Ba$_2$LaAlTe$_5$(010) slab in Cmc2$_1$, from the bulk band edges | ML-HSE | ionization potential (IP) 5.86 eV
Cs$_5$RbH$_6$(001) slab in C2/m, from the bulk band edges | ML-r2SCAN+rVV10 | ionization potential (IP) 3.05 eV